Estimated by a model fitted to DFT

compound; space group; case; theory; migration barrier [eV]
garnet Y₃Al₅O₁₂; Ia-3d; lanthanum diffusing interstitially, 3+ charge state; ML-r2SCAN; 1.63
fluorite-type calcium difluoride; Fm-3m; V_Ca-mediated Si_Ca diffusion, neutral charge state; ML-estimated r2SCAN; 1.99
ZrO2; P42/nmc; I migration by the vacancy mechanism, tetragonal, on O's site, paired with a vacancy of O, charge +3; surrogate r2SCAN; 2.2
corundum aluminum(III) oxide; R-3c; tungsten diffusing interstitially, 3+ charge state; surrogate r2SCAN; 3.68
zinc monoxide (ZnO); -; ruthenium diffusing interstitially, 4+ charge state; ML-estimated r2SCAN; 1.42
gallium monoarsenide (GaAs); -; V_As-mediated I_As diffusion, 1+ charge state; estimated r2SCAN; 2.78
zinc-blende ZnS; F-43m; V_Zn-mediated Ti_Zn diffusion, 2- charge state; surrogate r2SCAN; 1.6
α-quartz silicon(IV) oxide; P3₂21; gold diffusing interstitially, neutral charge state; estimated r2SCAN; 0.28
rutile germanium(IV) oxide; P4₂/mnm; cadmium diffusing interstitially, 2+ charge state; ML-estimated HSE06; 0.24
hexagonal lanthanum sesquioxide; P-3m1; silicon diffusing interstitially, 2- charge state; surrogate HSE06; 1.16
hexagonal boron nitride; P6₃/mmc; chromium diffusing interstitially, neutral charge state; estimated r2SCAN; 0.34
SiC; P63mc; Nb migration by the vacancy mechanism, 4H, on C's site, paired with a vacancy of C, charge -1; surrogate r2SCAN; 4.69
rock-salt zirconium(III) nitride; Fm-3m; V_N-mediated Cl_N diffusion; ML-estimated r2SCAN; 3.77
Nb; Im-3m; Hf migration by the vacancy mechanism, bcc, on Nb's site, paired with a vacancy of Nb; surrogate r2SCAN; 1.08
WC-type tantalum(III) nitride; P-6m2; V_N-mediated W_N diffusion; ML-estimated r2SCAN; 4.87
rutile titanium(IV) oxide; P4₂/mnm; molybdenum diffusing interstitially, 3+ charge state; ML-estimated HSE06; 1.89